Values estimated by a neural network:

ML-DFT-r2SCAN run on orthorhombic AlAg2 (space group No. 63), neutral silver vacancy, silver-rich environment finished: unrelaxed formation energy = 0.84 eV
ML-DFT-r2SCAN run on cubic nickel diselenide (space group No. 225), neutral selenium vacancy, selenium-rich environment finished: unrelaxed formation energy = 1.68 eV
ML-DFT-r2SCAN run on orthorhombic strontium metatantalate (space group No. 62), neutral strontium vacancy, strontium-rich environment finished: unrelaxed formation energy = 12.2 eV
ML-DFT-r2SCAN run on MgPtAl4 (space group Pmma), neutral Al vacancy, Al-rich finished: unrelaxed formation energy = 1.10 eV
ML-DFT-r2SCAN run on SrZnSbAsF4 (space group C2/c), neutral Sr vacancy, Sr-rich finished: unrelaxed formation energy = 8.0 eV
ML-DFT-r2SCAN run on tetragonal AlInP2 (space group No. 122), neutral phosphorus vacancy, phosphorus-rich environment finished: unrelaxed formation energy = 4.19 eV
ML-DFT-r2SCAN run on hexagonal Mn6CeGe6 (space group No. 191), neutral manganese vacancy, manganese-rich environment finished: unrelaxed formation energy = 1.37 eV
ML-DFT-r2SCAN run on tetragonal BiLi2CuS4 (space group No. 121), neutral sulfur vacancy, sulfur-rich environment finished: unrelaxed formation energy = 1.49 eV
ML-DFT-r2SCAN run on K2CoAuAs2O2 (space group P-4m2), neutral Au vacancy, Au-rich finished: unrelaxed formation energy = 0.92 eV
ML-DFT-r2SCAN run on hexagonal gold (space group No. 194), neutral lattice vacancy, gold-rich environment finished: unrelaxed formation energy = 0.68 eV
ML-DFT-r2SCAN run on hexagonal CoV2C (space group No. 194), neutral cobalt vacancy, cobalt-rich environment finished: unrelaxed formation energy = 1.64 eV
ML-DFT-r2SCAN run on monoclinic Zr6C5 (space group No. 12), neutral carbon vacancy, carbon-rich environment finished: unrelaxed formation energy = 2.55 eV
ML-r2SCAN+rVV10 run on YAuS2 (space group C2/c), neutral S vacancy, S-rich finished: unrelaxed formation energy = 3.76 eV
ML-DFT-r2SCAN run on cubic Sn23Na4 (space group No. 223), neutral tin vacancy, tin-rich environment finished: unrelaxed formation energy = 1.28 eV
ML-DFT-r2SCAN run on Chevrel-phase Mo3Te4, neutral tellurium vacancy, tellurium-rich environment finished: unrelaxed formation energy = 2.61 eV
ML-DFT-r2SCAN run on trigonal Mg2Cu2Sr3As4 (space group No. 164), neutral arsenic vacancy, arsenic-rich environment finished: unrelaxed formation energy = 4.27 eV
ML-DFT-r2SCAN run on cubic Cu3Sc (space group No. 221), neutral scandium vacancy, scandium-rich environment finished: unrelaxed formation energy = 2.65 eV
ML-DFT-r2SCAN run on orthorhombic Ti2NiLa (space group No. 63), neutral nickel vacancy, nickel-rich environment finished: unrelaxed formation energy = 1.98 eV
ML-DFT-r2SCAN run on cubic Al4Cu3Co (space group No. 229), neutral cobalt vacancy, cobalt-rich environment finished: unrelaxed formation energy = 1.06 eV
ML-DFT-r2SCAN run on hexagonal Al2Pt4ScCa (space group No. 187), neutral calcium vacancy, calcium-rich environment finished: unrelaxed formation energy = 3.74 eV
ML-DFT-r2SCAN run on Fe5CuSc3 (space group P63/mcm), neutral Sc vacancy, Sc-rich finished: unrelaxed formation energy = 3.26 eV
ML-r2SCAN+U run on trigonal TlSbS2O8 (space group No. 147), neutral sulfur vacancy, sulfur-rich environment finished: unrelaxed formation energy = 14.5 eV
ML-DFT-r2SCAN run on tetragonal SnMg2SiAs4 (space group No. 82), neutral magnesium vacancy, magnesium-rich environment finished: unrelaxed formation energy = 4.11 eV
ML-DFT-r2SCAN run on orthorhombic CoLa3 (space group No. 62), neutral cobalt vacancy, cobalt-rich environment finished: unrelaxed formation energy = 0.71 eV